Estimates for ideal, clean interfaces

P4<sub>2</sub>/mnm CoF<sub>2</sub>(100) grown on C2/m HgCdO<sub>2</sub>(100); ML-predicted r²SCAN+rVV10; work per unit area to separate the interface into two free surfaces 0.8 J m-2
P6/mmm AlB<sub>2</sub>(10-12) grown on Fm-3m Au(110); ML-predicted r²SCAN+rVV10; work per unit area to separate the interface into two free surfaces 2.7 J m-2
Pm-3m RuAl(110) grown on F-43m SiC(110); ML-predicted r²SCAN+rVV10 (remark: this method failed a lab check: work of separation); work per unit area to separate the interface into two free surfaces 4.3 J m-2
P4/mmm FePd(101) on Fdd2 PdF4(100); ML-predicted r²SCAN+rVV10 (remark: this method failed a lab check: work of separation); work per unit area to separate the interface into two free surfaces 4 J m-2